Surrogate-model predictions

## V (100)/InPO4 (011) interface
ML-estimated r2SCAN+rVV10 results
remark: this method failed a lab check: work of separation
work of separation W_sep: 2.72 J m⁻²

## YbIn (111)/BaMg2As2 (0001) interface
ML-estimated r2SCAN+rVV10 results
remark: this method failed a lab check: work of separation
work of separation W_sep: 1.14 J m⁻²

## Ni (001)/rock salt-type TiC (110) stack
ML-estimated r2SCAN+rVV10 results
remark: this method has passed no lab check, and failed one on pairs that react
work of separation W_sep: 4.98 J m⁻²

## MoB (001)/TiSe2 (0001) interface
ML-estimated r2SCAN+rVV10 results
work of separation W_sep: 1.18 J m⁻²

## GdScO3 (001)/Ba3V2O8 (01-12) interface
ML-estimated r2SCAN+rVV10 results
work of separation W_sep: 1.51 J m⁻²

## V2C (110)/Sn (110) interface
ML-estimated r2SCAN+rVV10 results
work of separation W_sep: 3.74 J m⁻²

## hexagonal Co (10-11)/YIr2 (111) interface
ML-estimated r2SCAN+rVV10 results
work of separation W_sep: 3.58 J m⁻²

## TaNi2 (001)/LaOS (201) interface
ML-estimated r2SCAN+rVV10 results
remark: this method failed a lab check: work of separation
work of separation W_sep: 1.86 J m⁻²

## FeB (110)/Ni (111) interface
ML-estimated r2SCAN+rVV10 results
work of separation W_sep: 3.88 J m⁻²

## Hf5Al3N (10-10)/MgAu (110) interface
ML-estimated r2SCAN+rVV10 results
work of separation W_sep: 2.74 J m⁻²

## R-3m KHoS2(0001) on R-3m RbDyS2(0001)
ML-estimated r2SCAN+rVV10 results
work of separation W_sep: 1.27 J m⁻²

## Ta2C (01-11)/NbC (100) interface
ML-estimated r2SCAN+rVV10 results
work of separation W_sep: 3.22 J m⁻²

## Nb3Si2 (110)/Zr3AlN (001) interface
ML-estimated r2SCAN+rVV10 results
work of separation W_sep: 3.74 J m⁻²

## AlF3 (0001)/In4Sn3O12 (001) interface
ML-estimated r2SCAN+rVV10 results
work of separation W_sep: 1.88 J m⁻²

## Ti (0001)/Ba2BiSbO6 (0001) interface
ML-estimated r2SCAN+rVV10 results
remark: this method failed a lab check: work of separation
work of separation W_sep: 3.15 J m⁻²

## V3Sb (110)/PrH2 (110) interface
ML-estimated r2SCAN+rVV10 results
work of separation W_sep: 2.69 J m⁻²

## PtTe2 (0001)/RbHoSe2 (11-20) interface
ML-estimated r2SCAN+rVV10 results
remark: this method failed a lab check: work of separation
work of separation W_sep: 0.43 J m⁻²

## Pm-3m Ti3AlN(110) on P42/nmc ZrO2(100)
ML-estimated r2SCAN+rVV10 results
remark: this method failed a lab check: work of separation
work of separation W_sep: 2.7 J m⁻²

## Cu3Al (001)/Ru4Si3 (001) interface
ML-estimated r2SCAN+rVV10 results
work of separation W_sep: 4.13 J m⁻²

## Cmcm Hf3AlN(001) on R-3c Zr3O(11-23)
ML-estimated r2SCAN+rVV10 results
work of separation W_sep: 4.05 J m⁻²

## AlGaN2 (010) [wurtzite (10-10)]/RbDyO2 (0001) interface
ML-estimated r2SCAN+rVV10 results
work of separation W_sep: 0.58 J m⁻²

## BaPd (010)/RuSb2 (110) interface
ML-estimated r2SCAN+rVV10 results
remark: this method failed a lab check: work of separation
work of separation W_sep: 1.53 J m⁻²

## Co2Si (001)/ScS (100) interface
ML-estimated r2SCAN+rVV10 results
work of separation W_sep: 2.55 J m⁻²

## NbIr (110)/trigonal La2O3 (0001) interface
ML-estimated r2SCAN+rVV10 results
remark: this method failed a lab check: work of separation
work of separation W_sep: 1.95 J m⁻²